Neural-network predictions for known or invented materials

crystal, symmetry, case, functional, remark, result
TlFeO(AsO4), Pnma, -, ML-r2SCAN, -, shear modulus μ 38.8 GPa
Hf2Nb2Cu3Te8O4, P-1, -, ML-r2SCAN+U, -, shear modulus μ 15.9 GPa
LaY2Zn9Ga2, Immm, -, ML-r2SCAN, -, bare plasma frequency ω_pl 4.01 eV
In0.9375Ga0.0625As0.875Sb0.125/In0.5Al0.5As0.375P0.625 heterostructure on a (001) InP substrate, -, -, ML-HSE06+SOC, this method failed a lab check, ΔE_v (first layer relative to the second layer) 0.73 eV
ZnTe/Al0.6875Ga0.3125As0.5625P0.4375 heterostructure on a (001) ZnTe substrate, -, -, ML-HSE06+SOC, this method failed a lab check, ΔE_c (second layer relative to the first layer) -0.85 eV
TaRu on InGaP2(001), -, -, ML-r2SCAN, -, interfacial energy γ 0.29 J m-2
KTaxSb1−xO3 (x = 0.25)/NaSbO3 heterostructure on a (001) AgNbO3 substrate, -, -, an ML model of a dielectric-dependent hybrid+SOC, this method failed a lab check, ΔE_v (first layer relative to the second layer) 0.16 eV
Hf, P6/mmm, dilute Si dopant, ML-r2SCAN, -, solution energy E_sol (elemental solute reference) -0.58 eV